Rough figures, taken from calculations and perturbed at random

Crystal & Symmetry & Case & Method & ε(0/2-) − E$_{v}$ [eV] \\
\hline
monoclinic hafnium(IV) oxide & No. 14 & Hf-site Ba adjacent to O-site S & approximate HSE06 hybrid DFT & 3.1 \\